Surrogate-model predictions

compound  space group  system  functional  E_bind for Cu_i⁺ + O_i⁰ ⇌ (Cu_i-O_i)⁺ (> 0 is attractive) [eV]
4H-SiC  P63mc  interstitial Cu next to interstitial O  ML-predicted HSE  0.85